Ca12GaIn6 (Im-3) was studied in ML-DFT-r2SCAN, where its imaginary part of the interband dielectric function at 2 eV equals 13.3.
PtSb2 (P-3m1) was studied in ML-DFT-r2SCAN, where its imaginary part of the interband dielectric function at 2 eV equals 33.1.
Within ML-DFT-r2SCAN, NbCrSb (F-43m) is found to have an imaginary part of the interband dielectric function at 2 eV of 22.2.
Within ML-DFT-r2SCAN, AlCuRhScV2 (F-43m) is found to have an imaginary part of the interband dielectric function at 2 eV of 25.1.
Within ML-DFT-r2SCAN, Y4Zn3Si7 (I4/mmm) is found to have an imaginary part of the interband dielectric function at 2 eV of 22.2.
Within ML-DFT-r2SCAN, Ga2ReV2 (I4/mmm) is found to have an imaginary part of the interband dielectric function at 2 eV of 26.6.
CoNb14Sn (Cmmm) was studied in ML-DFT-r2SCAN, where its imaginary part of the interband dielectric function at 2 eV equals 24.6.
Ga8Ni4Sc (I4/mmm) was studied in ML-DFT-r2SCAN, where its imaginary part of the interband dielectric function at 2 eV equals 19.0.
In4Sb3P (Pmm2) was studied in ML-r²SCAN+rVV10, where its imaginary part of the interband dielectric function at 2 eV equals 10.4.
Within ML-DFT-r2SCAN, BaMg3NdPt20 (P4mm) is found to have an imaginary part of the interband dielectric function at 2 eV of 22.8.
MgPbPd6 (P4/mmm) was studied in ML-DFT-r2SCAN, where its imaginary part of the interband dielectric function at 2 eV equals 25.0.
Within ML-DFT-r2SCAN, C6CuLa2Si (R-3m) is found to have an imaginary part of the interband dielectric function at 2 eV of 5.79.
CaGaSi (Pmmm) was studied in ML-DFT-r2SCAN, where its imaginary part of the interband dielectric function at 2 eV equals 8.0.
Within ML-DFT-r2SCAN, Al10Mo4Nb6Ti5W2 (Cmcm) is found to have an imaginary part of the interband dielectric function at 2 eV of 25.6.
Within ML-DFT-r2SCAN, As4TiZr3 (P3m1) is found to have an imaginary part of the interband dielectric function at 2 eV of 15.5.
Within ML-DFT-r2SCAN, Hf2La5Y (I4/mmm) is found to have an imaginary part of the interband dielectric function at 2 eV of 21.6.
Within ML-DFT-r2SCAN, Ir3Ni4Rh (P4/mmm) is found to have an imaginary part of the interband dielectric function at 2 eV of 27.9.
N5Nd6O (C2/m) was studied in ML-DFT-r2SCAN, where its imaginary part of the interband dielectric function at 2 eV equals 0.91.
Within ML-DFT-r2SCAN, Fe3Ga12Ir13Ni2Rh6 (I4mm) is found to have an imaginary part of the interband dielectric function at 2 eV of 24.5.
Al3HfPd3Ru6Ti14Zn10 (Imm2) was studied in ML-DFT-r2SCAN, where its imaginary part of the interband dielectric function at 2 eV equals 25.9.
Ca3Cd9Pd10 (C2/m) was studied in ML-DFT-r2SCAN, where its imaginary part of the interband dielectric function at 2 eV equals 11.8.
Within ML-DFT-r2SCAN, IrNb5Ni4 (P4/mmm) is found to have an imaginary part of the interband dielectric function at 2 eV of 24.6.
GePt6Y2 (P-3m1) was studied in ML-DFT-r2SCAN, where its imaginary part of the interband dielectric function at 2 eV equals 23.8.
Within ML-DFT-r2SCAN, Ga16MgSc3Sn9Zn3 (Cm) is found to have an imaginary part of the interband dielectric function at 2 eV of 32.0.